Surrogate-model predictions

With ML-estimated HSE06, we obtain for B on Al's site next to Ga on N's site in wurtzite AlN (remark: shallow levels aren't counted) a transition level above valence band (+1/0) of 2.48 eV.

With ML-predicted HSE06, we obtain for a complex of vanadium in an interstitial position and an aluminum atom occupying a silicon lattice site in 4H-carborundum (remark: shallow levels aren't counted) a transition level above valence band (0/-1) of 2.84 eV.

Calculations on a nearest-neighbor pair of a N_i interstitial and gold substituting for silicon in diamond cubic Si [Fd-3m] with ML-predicted HSE06 (remark: shallow levels aren't counted) yield a +1/0 ionization level above the VBM of 0.13 eV.

With surrogate HSE06, we obtain for a complex of vanadium in an interstitial position and O in an interstitial position in wurtzite GaN (remark: shallow levels aren't counted) a transition level ε(+/0) measured from the VBM of 2.42 eV.

Calculations on an Ag atom occupying an Al site paired with a H_i interstitial in α-Al2O3 with ML-estimated HSE06 (remark: shallow levels aren't counted) yield a ε(-1/-3) − E_V of 6.47 eV.

Calculations on substitutional potassium on the indium sublattice paired with a Sc_In substitution in crystalline InGaZnO4, with Ga and Zn ordered in rows with ML-HSE06 (remark: shallow levels aren't counted) yield a ε(-1/-2) above the valence band maximum of 1.1 eV.

Calculations on a nearest-neighbor pair of scandium in place of one hafnium atom and substitutional copper on the hafnium sublattice in monoclinic HfO2 [P21/c] with surrogate HSE06 (remark: shallow levels aren't counted) yield a -3/-4 thermodynamic level (from VBM) of 3.42 eV.

Calculations on In at a Ga site paired with Ta replacing a Ga atom in beta-Ga2O3 [C2/m] with estimated HSE06 (remark: shallow levels aren't counted) yield a +2/+1 thermodynamic level (from VBM) of 3.31 eV.

Calculations on a complex of scandium in place of one silicon atom and a missing oxygen atom in α-quartz SiO2 with ML-HSE06 (remark: shallow levels aren't counted) yield a ε(+1/-1) − E_V of 4.2 eV.

With ML-estimated HSE06, we obtain for the F_As-Si_As pair in zinc-blende BAs (remark: shallow levels aren't counted) a -1/-2 level relative to the VBM of 1.8 eV.

Calculations on the Na_Zn-F_i complex in wurtzite ZnO with estimated HSE06 (remark: shallow levels aren't counted) yield a transition level above valence band (-1/-2) of 1.3 eV.